{"compound": "IrAg₂In₃Na₂S₈", "space_group": "Pc", "method": "ML-r²SCAN+U and HSE06", "maximum e33 over all directions [C m⁻²]": 0.43}
{"compound": "BCoTeO₆", "space_group": "P312", "method": "ML-r²SCAN+U", "maximum e33 over all directions [C m⁻²]": 0.20}
{"compound": "Hg₃S₂I₂", "space_group": "I2₁3", "method": "ML-r²SCAN+rVV10 and r²SCAN", "maximum e33 over all directions [C m⁻²]": 0.23}
{"compound": "Co₁₄Tl₉K₉O₃₂", "space_group": "P6₃mc", "method": "ML-r²SCAN+U and HSE06", "maximum e33 over all directions [C m⁻²]": 0.21}
{"compound": "Ba3SrNi4F16", "space_group": "Cm", "method": "ML-r2SCAN", "maximum e33 over all directions [C m⁻²]": 0.45}
{"compound": "Co₃MnS₄", "space_group": "Cmm2", "method": "ML-r²SCAN+U and HSE06", "maximum e33 over all directions [C m⁻²]": 0.26}
{"compound": "Cu2InAlO4", "space_group": "I-4", "method": "ML-r2SCAN", "maximum e33 over all directions [C m⁻²]": 0.74}
{"compound": "ordered Ba₀.₅Ca₁.₅Si", "space_group": "Pmc2₁", "method": "ML-r2SCAN", "maximum e33 over all directions [C m⁻²]": 0.30}
{"compound": "PdRuTi₂Sb₂", "space_group": "I4̄2d", "method": "ML-r2SCAN", "maximum e33 over all directions [C m⁻²]": 1.23}
{"compound": "Ba₃O₅Cl", "space_group": "Pmn2₁", "method": "ML-r²SCAN+U and HSE06", "maximum e33 over all directions [C m⁻²]": 0.36}
{"compound": "Al₂Se₂S", "space_group": "Imm2", "method": "ML-r²SCAN+rVV10 and r²SCAN", "maximum e33 over all directions [C m⁻²]": 0.23}
{"compound": "TaV2O6", "space_group": "Cm", "method": "ML-r²SCAN+U and HSE06", "maximum e33 over all directions [C m⁻²]": 1.67}